Estimated by a model fitted to DFT

Formula  Symmetry  Case  Functional  Remark  Result
α-aluminium oxide  R-3c, rhombohedral  Sn_Al-La_Al pair  surrogate HSE06  -  E_bind (La_Al^{0} + Sn_Al^{+} -> (La_Al-Sn_Al)^{+}, energy released on pairing) 0.23 eV
zinc(II) oxide  -  Te_O-I_O pair  ML-estimated HSE06  shallow levels aren't counted  (3+/2+) defect level above the top of the valence band 0.07 eV
CaF2  Fm-3m  Zr migration by the vacancy mechanism, fluorite-type, on Ca's site, paired with a vacancy of Ca, charge -2  ML-predicted r2SCAN  -  migration barrier 2.37 eV
aluminum nitride  -  N_i-Li_Al pair  ML-predicted HSE06  -  E_bind (Li_Al^{0} + N_i^{2+} -> (Li_Al-N_i)^{2+}, energy released on pairing) 3.26 eV
hexagonal lanthanum(III) oxide  P-3m1, trigonal  Nb_La-Mg_La pair  ML-estimated HSE06  shallow levels aren't counted  (0/-) defect level below the bottom of the conduction band 1.3 eV
h-boron nitride  P6_3/mmc, hexagonal  Cl_N-C_B pair  surrogate HSE06  -  E_bind (C_B^{+} + Cl_N^{2+} -> (C_B-Cl_N)^{3+}, energy released on pairing) -2.03 eV
germanium  -  diffusion of the Mg_Ge-V_Ge complex, q=-1  ML-HSE06  -  migration barrier 1.19 eV
cubic zinc(II) sulfide  -  N_i-In_Zn pair  ML-predicted HSE06  shallow levels aren't counted  (+/0) defect level above the top of the valence band 0.79 eV
C  Fd-3m  W migration by the interstitial mechanism, diamond-cubic, charge +2  surrogate r2SCAN  -  migration barrier 3.51 eV
α-quartz germanium oxide  -  diffusion of interstitial tungsten, q=+3  ML-estimated HSE06  -  migration barrier 1.41 eV
4H-silicon carbide  -  F_C-Bi_Si pair  ML-predicted HSE06  shallow levels aren't counted  (2+/0) defect level above the top of the valence band 1.84 eV
monoclinic ZrO2  P21/c  As on O's site next to Si on Zr's site  surrogate HSE06  -  E_bind (neutral pair from neutral constituents, energy released on pairing) 1.69 eV
beta-Ga2O3  C2/m  Mo on Ga's site next to interstitial Ni  ML-estimated HSE06  shallow levels aren't counted  (4+/3+) defect level above the top of the valence band 1.39 eV
monoclinic hafnium dioxide  -  interstitial vanadium paired with a scandium atom occupying a hafnium lattice site  ML-estimated HSE06  shallow levels aren't counted  (0/-) defect level above the top of the valence band 4.3 eV
indium(III) phosphide  -  interstitial vanadium paired with a magnesium atom occupying an indium lattice site  ML-HSE06  -  E_bind (neutral pair from neutral constituents, energy released on pairing) 1.86 eV
cubic Sc2O3  Ia-3  N on O's site next to Nb on Sc's site  estimated HSE06  -  E_bind (N_O^{-} + Nb_Sc^{-} -> (N_O-Nb_Sc)^{2-}, energy released on pairing) 0.2 eV
gallium(III) phosphide  -  diffusion of the As_P-V_P complex, q=+1  estimated r2SCAN  -  migration barrier 2.81 eV
HZO  Pc, monoclinic  V_Zr-P_O pair, ordered mixed crystal  ML-predicted HSE06  -  E_bind (P_O^{5+} + V_Zr^{0} -> (P_O-V_Zr)^{5+}, energy released on pairing) 7.02 eV
zinc-blende SiGe  F-43m  Pt on Si's site next to interstitial H, an ordered alloy  surrogate HSE06  -  E_bind (neutral pair from neutral constituents, energy released on pairing) 1.31 eV
cadmium telluride  -  Re_Cd-Li_Cd pair  estimated HSE06  -  E_bind (Li_Cd^{-} + Re_Cd^{+} -> (Li_Cd-Re_Cd)^{0}, energy released on pairing) 0.33 eV
gallium(III) nitride  -  interstitial vanadium paired with a sulfur atom occupying a nitrogen lattice site  ML-predicted HSE06  shallow levels aren't counted  (2+/+) defect level above the top of the valence band 2.29 eV
2H-molybdenum(IV) sulfide  P6_3/mmc, hexagonal  W_Mo-Re_Mo pair  surrogate HSE06  -  E_bind (EF at midgap, energy released on pairing) -0.19 eV
α-quartz silicon dioxide  P3_221, trigonal  H_i-Ca_Si pair  ML-HSE06  -  E_bind (neutral pair from neutral constituents, energy released on pairing) 6.07 eV
zinc-blende AlAs  F-43m  B on Al's site next to Li on Al's site  estimated HSE06  -  E_bind (neutral pair from neutral constituents, energy released on pairing) 0.17 eV